Properties predicted by machine learning for materials that may not exist (not simulated directly).

With ML-r²SCAN, we obtain for monoclinic K3Sr9H45Ir8 (space group P2_1, #4) an εs of 10.7.